# Values estimated by a neural network for possibly hypothetical materials (not calculations)

formula	method	remark	mass density (ρ) [g/cm³]
amorphous In50Si26Se24	ML-r2SCAN+rVV10	a learned potential made the glass	5.50
amorphous ZnO-SnO2-In2O3-Al2O3 (37.6 mol% SnO2, 16.4 mol% In2O3 and 4.8 mol% Al2O3, balance ZnO)	ML-r2SCAN+rVV10	a learned potential made the glass	6.20